Rough figures, taken from calculations and perturbed at random

## hafnium silicate (HfSiO4) (space group I41/amd, No. 141), substitutional Ti impurity at the Hf site neighboring a Si vacancy (Ti_Hf–V_Si)
approximate HSE06 hybrid DFT results
remark: the host may rearrange around Ti_Hf–v_Si(+1); a lower state of Ti_Hf–v_Si(+1) may be missing; Ti_Hf–v_Si can rearrange into a lower defect; v_Si(0) can rearrange into a lower defect; v_Si can rearrange into a lower defect
binding energy (positive if they attract) (Ti_Hf(+1) + v_Si(0) → Ti_Hf–v_Si(+1)): 2.74 eV

## alpha-quartz silica, substitutional Zr impurity at the Si site neighboring a Si vacancy (Zr_Si–V_Si)
approximate HSE06 hybrid DFT results
remark: Zr_Si–v_Si(-2) can rearrange into a lower defect; Zr_Si–v_Si(-2) may not be converged; Zr_Si–v_Si can rearrange into a lower defect; the host may rearrange around v_Si(-2)
binding energy (positive if they attract) (Zr_Si(0) + v_Si(-2) → Zr_Si–v_Si(-2)): 2.39 eV

## magnesium oxide (MgO), As interstitial migration, 1- charge state
approximate HSE06 hybrid DFT results
migration barrier (in all three dimensions): 1.56 eV

## ordered Hf0.5Zr0.5O2 (space group Pc, No. 7), substitutional Y impurity at the Zr site neighboring an O vacancy (Y_Zr–V_O), compositionally ordered alloy
approximate HSE06 hybrid DFT results
binding energy (positive if they attract) (Y_Zr(0) + v_O(+2) → Y_Zr–v_O(+2)): 0.63 eV

## 4H-silicon carbide, substitutional Ga impurity at the Si site neighboring a C vacancy (Ga_Si–V_C)
approximate HSE06 hybrid DFT results
binding energy (positive if they attract) (Ga_Si(-1) + v_C(+2) → Ga_Si–v_C(+1)): 1.98 eV

## rutile SnO2 (space group P42/mnm), Sb on Sn's site next to Zn on Sn's site
approximate HSE06 hybrid DFT results
binding energy (positive if they attract) (Sb_Sn(+1) + Zn_Sn(0) → Sb_Sn–Zn_Sn(+1)): 0.06 eV

## monoclinic zirconia, substitutional Ge impurity at the Zr site neighboring a substitutional Sc impurity at the Zr site (Ge_Zr–Sc_Zr)
approximate HSE06 hybrid DFT results
transition level above valence band (0/-1): 1.45 eV

## baddeleyite-type hafnium oxide, substitutional Lu impurity at the Hf site neighboring interstitial Cu (Lu_Hf–Cu_i)
approximate HSE06 hybrid DFT results
transition level above valence band (+2/+1): 0.7 eV

## beta-gallium oxide (space group C2/m, No. 12), substitutional Zr impurity at the Ga site neighboring the O self-interstitial (Zr_Ga–O_i)
approximate HSE06 hybrid DFT results
binding energy (positive if they attract) (Zr_Ga(+1) + O_i(0) → Zr_Ga–O_i(+1)): 0.47 eV

## β-silicon nitride, substitutional Ge impurity at the Si site neighboring a substitutional Ge impurity at the Si site (Ge_Si–Ge_Si)
approximate HSE06 hybrid DFT results
remark: Ge_Si–Ge_Si(-4) has rearranged away from the named sites; Ge_Si–Ge_Si(-4) may not be converged; some electrons of Ge_Si–Ge_Si(-4) may be the host's own
binding energy (positive if they attract) (Fermi level at the conduction band's bottom): -1.52 eV

## wurtzite AlN (space group P63mc), Si on Al's site next to Ti on Al's site
approximate HSE06 hybrid DFT results
binding energy (positive if they attract) (between neutral defects): 1.52 eV

## gallium nitride (GaN), substitutional Sc impurity at the Ga site neighboring the N self-interstitial (Sc_Ga–N_i)
approximate HSE06 hybrid DFT results
binding energy (positive if they attract) (Sc_Ga(0) + N_i(0) → Sc_Ga–N_i(0)): 1 eV

## silicon (Si), lattice vacancy neighboring interstitial F (V_Si–F_i)
approximate HSE06 hybrid DFT results
transition level above valence band (0/-1): 0.56 eV

## cubic yttrium oxide (space group Ia-3, No. 206), substitutional F impurity at the O site neighboring a substitutional F impurity at the O site (F_O–F_O)
approximate HSE06 hybrid DFT results
binding energy (positive if they attract) (F_O(+1) + F_O(+1) → F_O–F_O(+2)): -0.68 eV

## zinc-blende ZnS (space group F-43m), vacancy of Zn next to a vacancy of Zn
approximate HSE06 hybrid DFT results
remark: v_Zn–v_Zn(-4) is lower with its parts further apart; v_Zn–v_Zn(-4) may not be converged; v_Zn–v_Zn can rearrange into a lower defect
transition level above valence band (-3/-4): 2.58 eV

## aluminum arsenide (AlAs), Br interstitial migration, 1- charge state
approximate r2SCAN meta-GGA results
migration barrier (in all three dimensions): 0.64 eV